Output of a DFT surrogate for possibly hypothetical materials:

Calculations on a Te vacancy (V_Te) in Cu2MgSiTeSe3 [Cm] with ML-HSE (remark: further charges may be stable) yield a transition level above valence band (+1/0) of 0.37 eV.

Calculations on Sc4ZnTeSeO5 [C2/m] with ML-r²SCAN yield a mean lattice thermal conductivity with one isotope of each element at 300 K by the Boltzmann equation in r2SCAN of 4.1 W/(m K).

Calculations on Ag (001) deposited on Mo-terminated Mo3Si (001) with ML-r²SCAN+rVV10 (remark: this method failed a lab check) yield a work of separation of 2.50 J/m².

With ML-r²SCAN, we obtain for TcCo2Ga8 [Cmmm] an estimated band gap of 0.00 eV.